Approximate values: calculated results with some random noise added.

With the approximate DFT (r2SCAN) functional, the E$_{bind}$ (Mg$_{Si}$[−2] + N$_{O}$[0] → (Mg$_{Si}$–N$_{O}$)[−2], isolated defects minus complex) for Mg on Si's site next to N on O's site in alpha-quartz SiO2 (P3221) (remark: Mg_Si–N_O can rearrange into a lower defect) works out to -0.3 eV.
The approximate hybrid DFT (HSE06) result for the E$_{bind}$ (Cu$_{Zn}$[0] + N$_{O}$[−1] → (Cu$_{Zn}$–N$_{O}$)[−1], isolated defects minus complex) of substitutional Cu on the Zn site next to substitutional N on the O site in ZnO (zinc oxide) is about -0.16 eV.
For reference, the approximate DFT (r2SCAN) E$_{bind}$ (Mg$_{Al}$[−1] + Si$_{Al}$[+1] → (Mg$_{Al}$–Si$_{Al}$)[0], isolated defects minus complex) for substitutional Mg on the Al site next to substitutional Si on the Al site in alpha-aluminum oxide is about 0.33 eV.
For F on O's site next to Mg on Ti's site in anatase TiO2 (I41/amd), the E$_{bind}$ (n-type limit, E$_{F}$ = E$_{c}$, isolated defects minus complex) at the approximate hybrid DFT (HSE06) level of theory is about 0.14 eV.
The E$_{bind}$ (Ga$_{Zr}$[−1] + Si$_{Zr}$[−2] → (Ga$_{Zr}$–Si$_{Zr}$)[−3], isolated defects minus complex) obtained with approximate DFT (r2SCAN) for Ga on Zr's site next to Si on Zr's site in monoclinic ZrO2 (P21/c) (remark: some electrons of Ga_Zr–Si_Zr(-3) may be the host's own; the host may rearrange around Ga_Zr–Si_Zr(-3); some electrons of Si_Zr(-2) may be the host's own) is about -0.18 eV.
We consider substitutional Si on the Sc site next to a vacancy on the Sc sublattice in cubic scandia (remark: the host may rearrange around Si_Sc–v_Sc(+1)), for which the approximate PBE0 E$_{bind}$ (Si$_{Sc}$[+1] + V$_{Sc}$[0] → (Si$_{Sc}$–V$_{Sc}$)[+1], isolated defects minus complex) is 1.03 eV.
The approximate PBE0 data give the E$_{bind}$ (Si$_{Al}$[+1] + V$_{Al}$[+2] → (Si$_{Al}$–V$_{Al}$)[+3], isolated defects minus complex) for substitutional Si on the Al site next to a vacancy on the Al sublattice in sapphire (aluminum oxide) (remark: Si_Al–v_Al(+3) can rearrange into a lower defect; the host may rearrange around Si_Al–v_Al(+3); Si_Al–v_Al can rearrange into a lower defect; v_Al(+2) can rearrange into a lower defect; the host may rearrange around v_Al(+2); v_Al can rearrange into a lower defect) as about -0.37 eV.
Within approximate DFT (r2SCAN), the E$_{bind}$ (Mg$_{Al}$[−1] + Ti$_{Al}$[−1] → (Mg$_{Al}$–Ti$_{Al}$)[−2], isolated defects minus complex) for substitutional Mg on the Al site next to substitutional Ti on the Al site in alpha-aluminum oxide comes to -0.6 eV.
Here the E$_{bind}$ (F$_{O}$[+1] + V$_{Si}$[−4] → (F$_{O}$–V$_{Si}$)[−3], isolated defects minus complex) for substitutional F on the O site next to a vacancy on the Si sublattice in zircon-type hafnium silicate (remark: F_O–v_Si can rearrange into a lower defect; v_Si(-4) may not be converged; v_Si can rearrange into a lower defect) is given by approximate DFT (r2SCAN) as 2.95 eV.
For Mn on Ga's site next to interstitial N in wurtzite GaN (P63mc), approximate DFT (r2SCAN) gives the E$_{bind}$ (Mn$_{Ga}$[+1] + N$_{i}$[+1] → (Mn$_{Ga}$–N$_{i}$)[+2], isolated defects minus complex) as 1.3 eV.
At the approximate DFT (r2SCAN) level, the E$_{bind}$ (C$_{Si}$[0] + C$_{Si}$[0] → (C$_{Si}$–C$_{Si}$)[0], isolated defects minus complex) for substitutional C on the Si site next to substitutional C on the Si site in zinc-blende Si$_{0.5}$Ge$_{0.5}$ (F-43m, #216, an ordered alloy) (remark: C_Si–C_Si can rearrange into a lower defect; C_Si(0) can rearrange into a lower defect) is -0.58 eV.
Our approximate DFT (r2SCAN) estimate of the E$_{bind}$ (Si$_{In}$[+1] + V$_{Ga}$[−2] → (Si$_{In}$–V$_{Ga}$)[−1], isolated defects minus complex) for substitutional Si on the In site next to a vacancy on the Ga sublattice in CuAu-I ordered In$_{0.5}$Ga$_{0.5}$As (P-4m2, #115, an ordered alloy) (remark: Si_In–v_Ga can rearrange into a lower defect; v_Ga can rearrange into a lower defect) is 1.00 eV.
Approximate DFT (r2SCAN) E$_{bind}$ (Ba$_{Hf}$[−2] + Zr$_{Hf}$[0] → (Ba$_{Hf}$–Zr$_{Hf}$)[−2], isolated defects minus complex) for substitutional Ba on the Hf site next to substitutional Zr on the Hf site in m-hafnia: -0.21 eV.
Q: What is the approximate hybrid DFT (HSE06) E$_{bind}$ (C$_{O}$[0] + Na$_{i}$[+1] → (C$_{O}$–Na$_{i}$)[+1], isolated defects minus complex) for C on O's site next to interstitial Na in α-quartz SiO2 (P3221) (remark: C_O–Na_i(+1) is lower with its parts further apart)? A: -0.43 eV.
System: Mg on Zr's site next to Sr on Zr's site in monoclinic ZrO2 (P21/c) (remark: the host may rearrange around Mg_Zr–Sr_Zr(-2)); functional: approximate DFT (r2SCAN); E$_{bind}$ (Mg$_{Zr}$[0] + Sr$_{Zr}$[−2] → (Mg$_{Zr}$–Sr$_{Zr}$)[−2], isolated defects minus complex): 1.02 eV.
Question: For substitutional In on the Ga site next to substitutional S on the O site in beta-gallium(III) oxide (remark: In_Ga–S_O(+4) may not be converged; S_O(+4) may not be converged; the host may rearrange around S_O(+4)), what is the E$_{bind}$ (In$_{Ga}$[0] + S$_{O}$[+4] → (In$_{Ga}$–S$_{O}$)[+4], isolated defects minus complex) in approximate hybrid DFT (HSE06)? Answer: about -0.50 eV.
